Rough figures, taken from calculations and perturbed at random

crystal	symmetry	system	theory	remark	binding energy for (V_O–V_O)^{••••} formed from V_O^{••} + V_O^{••} (energy cost of separating the pair) [eV]
rutile GeO2	P4_2/mnm	defect pair of a vacancy on the O sublattice and a vacancy on the O sublattice	approximate hybrid DFT (HSE06)	v_O–v_O(+4) may not be converged	-0.65